Approximate values from a learned model (not first-principles results).

- crystalline Nb3AlN4/HfSiO4, interfacial oxygen 2 nm⁻²: ML-r²SCAN (remark: a learned potential made the glass) unrelaxed work of separation 2.57 J/m²